Machine-learning estimates, not calculations

Crystal  Space group  Case  Method  Result
HfO2  P21/c  Si migration by the interstitial mechanism, monoclinic, charge +2  surrogate HSE06  diffusion barrier 2.74 eV
Y2O3  Ia-3  interstitial Hf atom in charge state +4, bixbyite  ML-r2SCAN  kinetic barrier to long-range diffusion 2.07 eV
GeO2  P3121  B migration by the interstitial mechanism, α-quartz, charge -1  ML-r2SCAN  migration barrier 2 eV
SiC  F-43m  0 state of Mn_C with a neighbouring V_C, 3C  estimated r2SCAN  diffusion barrier 5.13 eV